As2 Ge2 Te5 (P6_3mc) / ML-r²SCAN / plasma frequency: 0.97 eV
Fe1 Hf6 Rh5 (Cmmm) / ML-r²SCAN / plasma frequency: 4.67 eV
HfTa2Ru3 (Cmmm) / ML-r²SCAN / plasma frequency: 4.84 eV
Al1 B4 Hf1 (P6/mmm) / ML-r²SCAN / plasma frequency: 5.68 eV
Fe4 Pd1 (C2/m) / ML-r²SCAN / plasma frequency: 6.16 eV
Lu6SiSe2S3 (C2/m) / ML-r²SCAN / plasma frequency: 4.29 eV
Al2 Co2 Ni3 Si2 V5 (Cmmm) / ML-r²SCAN / plasma frequency: 2.17 eV
Bi1 Ca5 S7 Sb1 Ti4 (Pm) / ML-r²SCAN / plasma frequency: 1.43 eV
Ca3 S6 Sc1 Sn2 (C2/m) / ML-r2SCAN+rVV10 / plasma frequency: 2.10 eV
Cu5 La5 Tm2 (C2/m) / ML-r²SCAN / plasma frequency: 2.47 eV
B2 Cr3 Pt3 Sn1 (R3m) / ML-r2SCAN, from the Fermi surface / mean plasma frequency: 2.55 eV
Al1 Ir1 Ta4 (C2/m) / ML-r²SCAN / plasma frequency: 3.89 eV
Ag32 Ca10 La2 Y7 (Cmmm) / ML-r²SCAN / plasma frequency: 2.99 eV
Au5 Cu10 Sn1 Zn4 (C2/m) / ML-r²SCAN / plasma frequency: 6.68 eV
Al1 La5 Sn2 (I4/mcm) / ML-r²SCAN / plasma frequency: 1.72 eV
Mo3 Ni1 Sn2 (Pbcn) / ML-r²SCAN / plasma frequency: 2.99 eV
Ag1 Al1 Cu1 Mg1 (F-43m) / ML-r²SCAN / plasma frequency: 7.83 eV
Cu1 Ga12 La4 (Im-3m) / ML-r²SCAN / plasma frequency: 4.10 eV
Be1 Pd3 Zn2 (P4/mmm) / ML-r²SCAN / plasma frequency: 6.59 eV
Y4In8PtRh2Se (P21/m) / ML-r²SCAN / plasma frequency: 3.15 eV
B2 C1 Ho1 Rh2 (I4/mmm) / ML-r²SCAN / plasma frequency: 4.80 eV
Al2 Au1 Te4 (Cm) / ML-r2SCAN+rVV10 / plasma frequency: 2.16 eV
In1 Sc6 Si1 Te1 Ti3 (Amm2) / ML-r2SCAN+rVV10, from the Fermi surface / mean plasma frequency: 1.44 eV
BaCa3Ni (I4mm) / ML-r2SCAN+rVV10 / plasma frequency: 2.18 eV